| Compound | Space group | Method | Imaginary part of the interband dielectric function at 1.5 eV |
|---|---|---|---|
| calcium rhodium tin boride (Ca2Rh5SnB2) | P4/mbm, #127 | ML-r²SCAN | 17.9 |
| Ca2Fe3 | Fdd2 | ML-r²SCAN | 20.8 |
| Ba4Bi2SbPdPt | I4/mmm, #139 | ML-r2SCAN+rVV10 | 11.3 |
| NbTiRh2 | P4/mmm | ML-r²SCAN | 38.0 |
| YScMn2NbPt3 | P4mm | ML-r²SCAN | 26.6 |
| Y4Al9IrPb3Au3 | R-3m, #166 | ML-r²SCAN | 23.0 |
| Y5Mg6Zn4Pd10 | R3 | ML-r²SCAN | 19.4 |
| SrNiSn2 | C2/m | ML-r2SCAN+rVV10 | 13.8 |